Calculated results with some random noise added

wurtzite GaN, 1NN complex of one F atom in place of a host N atom with the O-on-N substitution by approximate HSE06 => neutral binding energy 0.69 eV
ferroelectric orthorhombic HfO2, single La atom replacing Hf with Ta at a site normally held by Hf as its nearest neighbour by approximate HSE06 => fixed-charge binding energy (q = 0) 0.01 eV
4H-SiC (P63mc), Be on Si's site next to O on C's site by approximate HSE06 => binding energy evaluated at the conduction band's bottom 1.64 eV
α-Al2O3, first-neighbour pair formed by Ga occupying one Al site and Cl substituting for O by approximate HSE06 => binding energy for Cl_O(+1) + Ga_Al(+1) → Cl_O–Ga_Al(+2) -0.13 eV